Properties of Ce1 N12 Os4
ML-estimated thermal conductivity: 15.3 W/(m K)
ML-estimated thermal conductivity [ZrCl4O12] = 2.02 W/(m K)
The ML-estimated room-temperature thermal conductivity of Mn3Ge2Se6 is on the order of 0.0270 W/(cm K).
// BeGa1.982Si0.018O4: ML-estimated thermal conductivity λ is 0.084 W/(cm K)
Quick answer: I1 Ni1 (F-43m) has a room-temperature ML-estimated thermal conductivity of 24 W/(m K).
The standard ML-estimated thermal conductivity of Ag1 Se2 Tm1 is 1.34 W/mK.
The ML-estimated thermal conductivity k characteristic of Ga5 Lu3 O12 (Ia-3d) is 0.135 W/(cm K).